Machine-learning estimates (not simulated directly)

| formula | space group | system | method | remark | result |
|---|---|---|---|---|---|
| β-Al0.25In0.5Ga1.25O3/β-Ga2O3 heterojunction, strained to β-Al1.25In0.25Ga0.5O3 (001) | - | - | an ML model of a dielectric-dependent hybrid + spin-orbit coupling | this method failed a lab check | conduction-band edge of β-Ga2O3 above that of β-Al0.25In0.5Ga1.25O3 0.25 eV |
| COsB | Pbam | - | ML-DFT-r2SCAN | - | K0 347 GPa |
| YCdSbPb2Se7 | R3m | - | ML-r²SCAN and r²SCAN+rVV10 | - | static relative permittivity 46.2 |
| AgZnMg2InTeS4 | C2221 | neutral Ag vacancy, Ag-rich | ML-r²SCAN+rVV10 | - | ΔEf 1.10 eV |
| single-layer SnO/Ti(0001) | - | - | ML-r²SCAN+rVV10 with HSE06 band edges | this method failed a lab check | n-type Schottky barrier height 1.63 eV |
| barium iron oxide (Ba2Fe6O11) | P-6 | (10-10)-oriented surface, from the bulk band edges | ML-r²SCAN+U | - | E_vac − E_VBM 5.32 eV |
| intermetallic CaPdFe | Pnma | Fe–Ca antisite pair, charge: 0 | ML-DFT-r2SCAN | - | energy required to interchange two atoms on nearby lattice sites 1.92 eV |
| CdAl3SiAs5 | R3m | - | ML-DFT-r2SCAN | - | shear modulus G 35.9 GPa |
| intermetallic TiNbIr2 | P4/mmm | - | ML-DFT-r2SCAN | - | shear modulus G 112 GPa |
| β-In0.25Ga1.75O3/β-Al1.25In0.5Ga0.25O3 heterojunction, strained to β-AlIn0.25Ga0.75O3 (−201) | - | - | an ML model of a dielectric-dependent hybrid + spin-orbit coupling | this method failed a lab check | conduction-band edge of β-Al1.25In0.5Ga0.25O3 above that of β-In0.25Ga1.75O3 0.67 eV |
| Sr6Co(CN2)2N3 | P21212 | temp. 300 K | ML-DFT-r2SCAN | - | isotopically pure lattice thermal conductivity 1.54 W m-1 K-1 |
| hexagonal AuSn(10-10) contact to orthorhombic Na2PtO2(001) | - | - | ML-r²SCAN+rVV10 with HSE06 band edges | this method failed a lab check | n-type Schottky barrier height 2.00 eV |